Machine-learning estimates, not calculations

With ML-r2SCAN+rVV10, we obtain for CdUO4(010) grown on rhombohedral InSe(0001) a work of separation of 0.3 J/m^2.

Calculations on P63/mmc Tc(0001) on Fm-3m ThN(100) with ML-r2SCAN+rVV10 yield a work of separation of 2.9 J/m^2.

Calculations on CoSi2(111) grown on ScB2(10-11) with ML-r2SCAN+rVV10 yield a work of separation of 2.9 J/m^2.

Calculations on Cmcm CrB(021) on Pm-3m TmAu(100) with ML-r2SCAN+rVV10 yield a work of separation of 4.2 J/m^2.

Calculations on Ag2SeO4(001) grown on MgBr2(0001) with ML-r2SCAN+rVV10 yield a work of separation of 0.2 J/m^2.

Calculations on Sr(10-10) grown on ZrGe(010) with ML-r2SCAN+rVV10 yield a work of separation of 1.7 J/m^2.

With ML-r2SCAN+rVV10, we obtain for YAg(111) grown on Pd(111) a work of separation of 3.9 J/m^2.

With ML-r2SCAN+rVV10, we obtain for P4/mmm Sr2Nb5O9(001) on I41/amd BaCu2O2(001) (remark: this method failed a lab check: work of separation) a work of separation of 2 J/m^2.

Calculations on P63/mmc Hf(0001) on I-4 ZnGa2Se4(100) with ML-r2SCAN+rVV10 (remark: this method failed a lab check: work of separation) yield a work of separation of 2.1 J/m^2.

Calculations on Ni2B(101) grown on MoSe2(0001) with ML-r2SCAN+rVV10 (remark: this method failed a lab check: work of separation) yield a work of separation of 1.1 J/m^2.

With ML-r2SCAN+rVV10, we obtain for TaAs2(20-1) grown on RuAl2(111) (remark: this method failed a lab check: work of separation) a work of separation of 2 J/m^2.

Calculations on F-43m GaP(111)A on P21/c BaO2H2(001) with ML-r2SCAN+rVV10 yield a work of separation of 1 J/m^2.